According to ML-r²SCAN+rVV10 with HSE06 band edges, Al(100) [Fm-3m] on a PbF2(111) [Fm-3m] substrate (remark: this method failed a lab check) has an electron injection barrier of 1.46 eV.

At the ML-r²SCAN level, YAg2InS4 (Imma) shows a K0 of 72 GPa.

At the ML-r²SCAN level, La3Au8In3 (Immm) shows a predicted VBM–CBM gap of 0.00 eV.

At the ML-r²SCAN level, the (331) surface of HfNi5 (Cmmm) shows a work function φ of 4.39 eV.

At the ML-r²SCAN level, a dilute Ag solute in Mo (Im-3m) shows a ΔH_sol (elemental solute reference) of 1.98 eV.

At the ML-r²SCAN with hybrid band edges level, a GaN channel with an a-N0.8Nb0.2O2.5 dielectric (remark: a learned potential made the glass; this method failed a lab check) shows a ΔEc (N0.8Nb0.2O2.5 relative to GaN) of 1.92 eV.

According to ML-r²SCAN+rVV10, Zn2Cd4Hg2S7 (P2_1/c) has a lattice contribution to the thermal conductivity at room temperature (directional average, single isotope per element, r2SCAN + BTE) of 0.69 W/m-K.

According to ML-r²SCAN+rVV10, KTl8ScTe6 (P-3m1) (temperature: 300) has a lattice contribution to the thermal conductivity at room temperature (directional average, single isotope per element, r2SCAN + BTE) of 0.39 W/m-K.